# Predictions of a model fitted to DFT for possibly hypothetical materials

We ran ML-r2SCAN+U+rVV10 on FrKPuBr5Cl (C2/c, #15) and found that its hole eff. mass is 5 m0.
When Zr2Ni3Ga (P6_3/mmc, #194) is calculated with ML-r²SCAN, the predicted energy band gap is 0.0 eV.
When a (10-13) slab of Fe5Si (P-3m1, #164) is calculated with ML-r²SCAN, the work function Φ is 4.1 eV.
When InGa3S5 (P2_1, #4) (at 300 K) is calculated with ML-r2SCAN+rVV10, the isotopically pure lattice thermal conductivity is 0.9 W/(m K).
We ran ML-r2SCAN+rVV10 on a (01-11) slab of ordered MgSe0.75S0.25 (P3m1, #156) and found that its surface energy γ is 0.7 J/m².
We ran ML-r²SCAN on Mg0.94Al0.06O1.03 glass (remark: a learned potential made the glass) and found that its static dielectric constant is 10.
When LiLaB (P-1, #2) is calculated with ML-r²SCAN, the intrinsic resistivity at 300 K is 76 micro-ohm cm.
We ran ML-r²SCAN on the (001) surface of AlRh (P4/mmm) and found that its r2SCAN-calculated hydrogen adsorption energy ΔE_H is -0.6 eV.